Output of a DFT surrogate (not calculations).

When SnTi2PbO6 (R3) is calculated with ML-r2SCAN, of the electrons alone, at long wavelengths, the RI is 2.47.
We ran ML-r2SCAN+U and HSE06 on HfCoO3 (R-3) and found that its RI is 2.07.
When NpNaO3 (Pnma) is calculated with ML-hybrid DFT (HSE06), the RI is 2.05.
When LuScO3 (P63cm) is calculated with ML-PBE0, of the electrons alone, at long wavelengths, the RI is 1.93.
When AlErMgO4 (Imma) is calculated with ML-HSE06, of the electrons alone, at long wavelengths, the RI is 1.80.
We ran ML-r2SCAN+rVV10 and HSE06 on NF3·3HF (R-3) and found that its RI is 1.360.
When Mn2HfF8 (C2/m) is calculated with ML-r2SCAN and r2SCAN+rVV10, the RI is 1.528.
When SePtC6N6 (Fm-3m) is calculated with ML-r2SCAN and HSE06, the RI is 1.663.
We ran ML-DFT (r2SCAN) on Ti4Fr2O9 (C2/m) and found that its RI is 2.03.
We ran ML-r2SCAN, of the electrons alone, at long wavelengths on Ca4BeSi10O25 (P2/c) and found that its RI is 1.614.
We ran ML-DFT (r2SCAN) on Ba3GaRuO6 (R-3c) and found that its RI is 2.23.
When Sr8AsPI10 (C2/m) is calculated with ML-r2SCAN and r2SCAN+rVV10, the RI is 1.99.
When NbSr3NaO6 (R-3c) is calculated with ML-DFT (r2SCAN), the RI is 1.95.
We ran ML-r2SCAN+rVV10 and HSE06 on Ge10H8MnN6O4S2 (P-1) and found that its RI is 2.02.
We ran ML-DFT (r2SCAN) on zinc orthotellurate (R3) and found that its RI is 2.05.
When Cu3NaCl7 (C2/c) is calculated with ML-hybrid DFT (HSE06), the RI is 1.85.
When Fe3MnTi4Se3S9 (Pmmn) is calculated with ML-r2SCAN+U and HSE06, the RI is 3.36.
We ran ML-HSEsol, of the electrons alone, at long wavelengths on ZnCd2BSi2As5Se (P1) and found that its RI is 3.13.
When ZnKCsCl4 (P21/m) is calculated with ML-HSEsol, of the electrons alone, at long wavelengths, the RI is 1.605.
When Cs2Na4W4O15 (I-4) is calculated with ML-hybrid DFT (HSE06), the RI is 1.599.
We ran ML-r2SCAN, of the electrons alone, at long wavelengths on Ti2Sr3O7 (Fmm2) and found that its RI is 2.18.
When ZrCu2BaSe4 (I222) is calculated with ML-hybrid DFT (HSE06), the RI is 2.50.
We ran ML-r2SCAN, of the electrons alone, at long wavelengths on Al2SnO5 (Fm-3) and found that its RI is 1.83.
When Fe4TaZr2F17 (C2/m) is calculated with ML-hybrid DFT (HSE06), the RI is 1.610.
We ran ML-r2SCAN and r2SCAN+rVV10 on ScAc3S6 (R-3) and found that its RI is 2.28.
When RbCdBr3 (R3) is calculated with ML-hybrid DFT (HSE06), the RI is 1.81.
We ran ML-DFT (r2SCAN) on AlLa5Si2O13 (P21/m) and found that its RI is 1.91.
When NaOH (P4/nmm) is calculated with ML-hybrid DFT (HSE06), the RI is 1.497.
We ran ML-DFT (r2SCAN) on InMn2CuS4 (I-42m) and found that its RI is 2.56.
When HoP3O9 (P21/m) is calculated with ML-r2SCANh, of the electrons alone, at long wavelengths, the RI is 1.578.
We ran ML-r2SCAN and r2SCAN+rVV10 on HgRb2Se2 (Pbam) and found that its RI is 1.97.
We ran ML-hybrid DFT (HSE06) on Hg3GeSOF6 (P-3m1) and found that its RI is 1.80.